Surrogate-model predictions for real and hypothetical materials

* SrNi2P4 [Fddd]: ML-r²SCAN predicted bandgap energy 0.00 eV
* La2Ni3 on InAlP2(110): ML-r²SCAN interfacial energy per unit area (γ_int) -1.83 J m⁻²
* Cu2ZrS3 [C2/m]: ML-r²SCAN (remark: without LO-TO splitting) top zone-centre optical mode 370 cm^-1
* Ag2Li2CeO4 [C2/m]: ML-r²SCAN hole effective mass mp* 3.07 m0
* antifluorite-type Na2O(111) with an Ag(111) overlayer: ML-r2SCAN+rVV10 with HSE06 band edges Schottky barrier Φn 2.49 eV
* Ti3V2N6 [Cmcm], neutral N vacancy (Vac_N), nitrogen-rich environment: ML-r²SCAN E_form 1.47 eV
* YPSe3S [P-1], Cl on S's site: ML-HSE06 (remark: further charges may be stable) donor level (0/+1) above Ev 1.07 eV
* BaPo2Se5 [Pnma], Ba diffusion via vacancies, ion charge: 2, path: the easiest: ML-r2SCAN on a learned potential's paths migration barrier 1.43 eV
* Ba2Ga3Ge(10-15) [P3m1]: an ML model of the study of adsorption in HSE06+D4 (starting from r2SCAN's structures) hydrogen adsorption energy E_ads at the HSE06-D4 level -0.48 eV
* Mn2ZnGeO4(001) [I-42d]: ML-r²SCAN valence band maximum below the vacuum level 4.69 eV
* Sr3AuGa3Ge2 [P-62m]: ML-r²SCAN incompressibility 52 GPa
* Ta4CuC(101) [P2/m]: ML-r²SCAN γ_surf 2.66 J m⁻²
* Cu3RuF8 [P21/m]: ML-r2SCAN+U (remark: without LO-TO splitting) top zone-centre optical mode 568 cm^-1
* AuPb3 on InGaP2(110): ML-r2SCAN with HSE06 band edges (remark: this method failed a lab check) Schottky barrier Φn 1.04 eV
* Sc4Ti3O12 [Pc], Ti vacancy (VTi), growth conditions giving the lowest defect formation energy: ML-r2SCAN with HSE06 band edges (remark: further charges may be stable) defect formation enthalpy with the Fermi energy at midgap 3.58 eV
* SrRuSi2(150) [Cmcm]: ML-r²SCAN γ_surf 1.06 J m⁻²